According to ML-DD-RSH-CAM, a $\mathrm{Si_{Al}}$ center in ordered In$_{0.25}$Al$_{0.75}$N [Cm] (remark: further charges may be stable) has a (1+/0) level relative to the valence band maximum of 4.10 eV.

At the ML-hybrid DFT (HSE06) level, Al vacancy in Al2CO [P-4m2] (remark: further charges may be stable) shows a (1+/0) level relative to the valence band maximum of 1.01 eV.

According to ML-r2SCAN with HSE06 band edges, Mg on Cu's site in Cu2HgGeS4 [Pmn21] (remark: further charges may be stable) has a (1+/0) level relative to the valence band maximum of 1.17 eV.

According to ML-hybrid DFT (HSE06), a $\mathrm{Va_{O}}$ center in hexagonal perovskite Ba$_5$Ta$_4$O$_{15}$ (remark: further charges may be stable) has a (1+/0) level relative to the valence band maximum of 4.30 eV.

According to ML-hybrid DFT (HSE06), a $\mathrm{N_{O}}$ center in KLi$_6$BiO$_6$ [R3m] (remark: further charges may be stable) has a (1+/0) level relative to the valence band maximum of 1.26 eV.

According to ML-r2SCAN with HSE06 band edges, a $\mathrm{Va_{O}}$ center in FrCu$_6$Rh$_3$O$_8$ [P$\bar{3}$m1] (remark: further charges may be stable) has a (1+/0) level relative to the valence band maximum of 0.52 eV.

At the ML-r2SCAN with HSE06 band edges level, Ru vacancy in Y3RuO7 [Amm2] (remark: further charges may be stable) shows a (1+/0) level relative to the valence band maximum of 0.97 eV.

According to ML-hybrid DFT (HSE06), a $\mathrm{C_{O}}$ center in Ga$_4$TiO$_8$ [C2/m] (remark: further charges may be stable) has a (1+/0) level relative to the valence band maximum of 2.87 eV.

At the ML-r2SCAN with HSE06 band edges level, a $\mathrm{As_{Al}}$ center in ordered Al$_{0.25}$Ga$_{0.75}$As [P$\bar{4}$3m] (remark: further charges may be stable) shows a (1+/0) level relative to the valence band maximum of 0.99 eV.

At the ML-r2SCAN+rVV10 with HSE06 band edges level, Tm on K's site in KDySe2 [R-3m] (remark: further charges may be stable; 4f levels left out) shows a (1+/0) level relative to the valence band maximum of 2.68 eV.

According to ML-hybrid DFT (HSE06), a $\mathrm{N_{Si}}$ center in MgSiN$_2$ [I$\bar{4}$2d] (remark: further charges may be stable) has a (1+/0) level relative to the valence band maximum of 2.33 eV.

At the ML-r2SCAN with HSE06 band edges level, a $\mathrm{F_{i}}$ center in ScF$_3$ [Pnma] (remark: further charges may be stable) shows a (1+/0) level relative to the valence band maximum of 1.29 eV.

According to ML-r2SCAN+rVV10 with HSE06 band edges, a Sr$_{\mathrm{Rb}}$ center in rubidium hexachloroplatinate(IV) [Fm$\bar{3}$m] (remark: further charges may be stable) has a (1+/0) level relative to the valence band maximum of 2.15 eV.

At the ML-hybrid DFT (HSE06) level, a Sm-for-Pb substitution in PbO [Pbcm] (remark: further charges may be stable; 4f levels left out) shows a (1+/0) level relative to the valence band maximum of 3.02 eV.

According to ML-r2SCAN with HSE06 band edges, a $\mathrm{P_{Si}}$ center in orthorhombic FeSi$_2$ (remark: further charges may be stable) has a (1+/0) level relative to the valence band maximum of 1.41 eV.

At the ML-r2SCAN with HSE06 band edges level, Al on Zn's site in Zn8Se7Te [F-43m] (remark: further charges may be stable) shows a (1+/0) level relative to the valence band maximum of 2.13 eV.